Machine-learning estimates, not calculations

According to ML-estimated r2SCAN+rVV10, Bi(0001)/TiO(20-1) has a W<sub>sep</sub> of 0.96 J/m2.